# Values estimated by a neural network for known or invented materials (not simulated directly)

When K2Ga2Sb2Te7 in P-1 is calculated with ML-DD-r²SCANH with spin-orbit coupling, the predicted electronic band gap is 1.61 eV.
We ran ML-HSEsol on monoclinic Mg16CuAu16Sb31 in No. 3 and found that its predicted electronic band gap is 0.04 eV.
We ran ML-hybrid DFT (HSE06) on AcPaO4 in Pca21 and found that its predicted electronic band gap is 4.61 eV.
We ran an ML model of an optimally tuned hybrid with spin-orbit coupling on monoclinic sodium tetratitanate (Na2Ti4O9) in No. 12 and found that its predicted electronic band gap is 5.51 eV.
When monoclinic Tl3SbBr6 in No. 5 is calculated with ML-hybrid DFT (HSE06), the predicted electronic band gap is 2.52 eV.
We ran ML-hybrid DFT (HSE06) on tetragonal cesium hexafluoroscandate (Cs3ScF6) in No. 139 and found that its predicted electronic band gap is 8.12 eV.
We ran ML-hybrid DFT (HSE06) on Ca2InCoGe2 in C2/m and found that its predicted electronic band gap is 0.00 eV.
When trigonal Ge2Sb2Te4S in No. 164 is calculated with ML-HSE06+D3, the predicted electronic band gap is 0.41 eV.